Estimated by a model fitted to DFT

We ran estimated HSE06 on the O_C-Na_i complex in 4H-SiC (remark: shallow levels aren't counted) and found that its transition level below conduction band (+3/+2) is 2 eV.
We ran ML-predicted r2SCAN on Bi_i in the +3 charge state in BAs (zinc-blende) and found that its migration barrier is 2.53 eV.